Estimates, from a fitted model

Columns: ML-estimated volume per atom [Å³ per atom]; ML-estimated thermal conductivity [W/(m K)]
ZnGe3Au10 | 17.16, 17.0
SrSb2Pb5O11 | 15.77, 0.99
Pd0.06Ru0.94Sb6 | 25.9, 2.27
ZrK2Ge3O9 | 14.79, 2.44
Cu0.2Ni0.8 | 11.04, 139
GaCe3C | 25.2, 1.87
ZrH9C3Se2F5 | 11.80, 1.51
Zn3Rb2S4 | 24.0, 1.40
Bi2Na3 | 30.7, 4.78
V2Sr2SeO4 | 14.69, 2.73
Mo2SmBaO8 | 15.16, 2.50
B0.2Bi0.8TaO4 | 13.12, 1.40
NaYbCuTeO6 | 11.99, 3.35
KMg2Ta2F4Cl2O24 | 16.05, 1.68
GaZn5Pr2 | 20.0, 13.4
Zn5Si5Sb6As4 | 24.6, 6.2
MgLi2Cl4 | 19.90, 1.85
AlSe8Te2V | 26.3, 0.71
WFeBrO4 | 16.98, 2.89
P4/mmm Cs2BaV4O12 | 18.68, 1.33
In3As2O8 | 13.83, 2.25
Nb2Cs3AsS11 | 28.2, 0.77
orthorhombic Ti9Na3B5 (Cmcm) | 15.59, 26.9
Ti5ReC7Br2O2 | 14.80, 9.1
Cr3Ni3P4 | 11.95, 4.52
C8SeSF8 | 13.68, 1.48
Be3Sr4H14 | 11.62, 4.17
TiLi2Cl6O18 | 13.76, 1.63
Y0.85Se0.15As | 23.0, 4.65
Y4C2Br3 | 22.9, 7.1
Ga0.9Hg0.22Sb0.78Te0.1 | 28.2, 2.76
AuRbCl3 | 29.3, 0.79